Neural-network predictions for known or invented materials

compound, functional, remark, energy of formation from the elements [eV/atom]
a-ZrTeSe (atomic ratio Zr:Te:Se = 7:28:65), ML-r2SCAN+rVV10, a learned potential made the glass, -0.07
"a-Hf–Y–Pb–O (20 at.% Hf, 9.4 at.% Y, 8.3 at.% Pb and 62.3 at.% O)", ML-r2SCAN+rVV10, a learned potential made the glass, -3.35
"a-Bi–Sr–Al–O–N (18.8 at.% Bi, 13.9 at.% Sr, 12.1 at.% Al, 44.6 at.% O and 10.5 at.% N)", ML-r2SCAN+rVV10, a learned potential made the glass, -2.13
a-GaYTeSe (atomic ratio Ga:Y:Te:Se = 17:9:54:20), ML-r2SCAN+rVV10, a learned potential made the glass, -0.36
"a-SiC:H (73 at.% Si, 16 at.% C and 11 at.% H, 2.501 g/cc)", ML-r2SCAN+rVV10, a learned potential made the glass, 0.23
amorphous Si70Y30 oxynitride with 19% N, ML-r2SCAN+rVV10, a learned potential made the glass, -2.84
"a-SiCOH (atomic ratio Si:C:O:H = 56:31:6:7, 2.713 g/cc)", ML-r2SCAN+rVV10, a learned potential made the glass, -0.10
"a-Si–Zr–O–N (27.4 at.% Si, 10.1 at.% Zr, 37.5 at.% O and 25 at.% N)", ML-r2SCAN+rVV10, a learned potential made the glass, -2.29